Machine-learning estimates, not calculations

compound  functional  remark  work of separation [J/m2]
cubic YB6(111)/cubic SrCl2(111) stack  ML-estimated r2SCAN+rVV10  this method failed a lab check: work of separation  0.31
half-Heusler LiZnP(110)/orthorhombic BiInO3(010) stack  ML-estimated r2SCAN+rVV10  -  1.3
Fdd2 PdF4(100) on R-3 NaBiO3(0001)  ML-estimated r2SCAN+rVV10  -  1.05
tetragonal CoGa3(001)/cubic VN(100) stack  ML-estimated r2SCAN+rVV10  -  1.79
hexagonal Re(10-10)/tetragonal Ba2Nb5O9(001) stack  ML-estimated r2SCAN+rVV10  -  1.98
A15 Cr3Si(111)/cubic LaRu2(111) stack  ML-estimated r2SCAN+rVV10  -  3.57
rock-salt InTe(111)/orthorhombic NiSi(111) stack  ML-estimated r2SCAN+rVV10  -  1.71
W-terminated WC(0001) (tungsten carbide structure)/Cd(0001) interface  ML-estimated r2SCAN+rVV10  this method has passed no lab check, and failed one on pairs that react  2.4
C15 LuIr2(111)/hexagonal V2AlC(0001) stack  ML-estimated r2SCAN+rVV10  -  5.38
fcc Pt(111)/tetragonal Nb5Ge3(110) stack  ML-estimated r2SCAN+rVV10  -  5.27
cubic FeRh(110)/orthorhombic SrHfO3(001) stack  ML-estimated r2SCAN+rVV10  this method failed a lab check: work of separation  1.73
orthorhombic MgTe2O5(001)/cubic C(110) stack  ML-estimated r2SCAN+rVV10  -  0.62
L10 NbIr(100)/monoclinic Sc2Si2O7(110) stack  ML-estimated r2SCAN+rVV10  this method failed a lab check: work of separation  1.59
trigonal Ni2In3(10-10)/trigonal Ti2O(0001) stack  ML-estimated r2SCAN+rVV10  -  3.9
RuAl(110) on B-ended ScB2(0001) (aluminium diboride structure)  ML-estimated r2SCAN+rVV10  this method has passed no lab check, and failed one on pairs that react  5.12
cubic TaIr3(100)/C15 YPt2(100) stack  ML-estimated r2SCAN+rVV10  -  4.72
hexagonal NiSb(10-11)/1T-PdTe2(0001) stack  ML-estimated r2SCAN+rVV10  -  1.54
monoclinic Ir4Si5(001)/cubic SrS(100) stack  ML-estimated r2SCAN+rVV10  this method failed a lab check: work of separation  0.9
R-3 ZnSnF6(01-12) on Pca21 HfO2(210)  ML-estimated r2SCAN+rVV10  -  1.28
Fm-3m Pt(111) on P-3m1 SnSe2(0001)  ML-estimated r2SCAN+rVV10  this method failed a lab check: work of separation  1.64
Fm-3m Ag(111) on P-3m1 MgBr2(0001)  ML-estimated r2SCAN+rVV10  this method failed a lab check: work of separation  0.32
c-BN(110)/orthorhombic GdAlO3(001) stack  ML-estimated r2SCAN+rVV10  -  2.39
I4/mmm MoSi2(001) on Pnma TiSi(210)  ML-estimated r2SCAN+rVV10  -  2.64
R-3m LiPb(10-11) on Fm-3m CaF2(110)  ML-estimated r2SCAN+rVV10  this method failed a lab check: work of separation  0.87
orthorhombic RuB2(001)/fcc Au(110) stack  ML-estimated r2SCAN+rVV10  -  3.15
cubic HfC(100)/grossite CaAl4O7(110) stack  ML-estimated r2SCAN+rVV10  this method failed a lab check: work of separation  1.33
P-6m2 LiPd(10-10) on Pmc21 ScAlN2(110) [wurtzite (10-10)]  ML-estimated r2SCAN+rVV10  this method failed a lab check: work of separation  2.29
C40 NbGe2(10-10)/orthorhombic Sr2Nb2O7(010) stack  ML-estimated r2SCAN+rVV10  this method failed a lab check: work of separation  1.08
orthorhombic CaCl2(100)/tetragonal CuInS2(110) stack  ML-estimated r2SCAN+rVV10  -  0.34
orthorhombic IrGe(011)/cubic TiN(100) stack  ML-estimated r2SCAN+rVV10  -  1.63
trigonal Zr5Te6(11-20)/tetragonal TaMoN(001) stack  ML-estimated r2SCAN+rVV10  -  1.58
CsCl-type NdHg(110)/fcc Al(100) stack  ML-estimated r2SCAN+rVV10  -  1.95